Estimated by a model fitted to DFT

| Compound | Functional | Ideal work of separation (W_sep) [J/m^2] |
|---|---|---|
| R-3m CuAlO2(01-12) on Fm-3m CrN(100) | ML-predicted r2SCAN+rVV10 | 2.69 |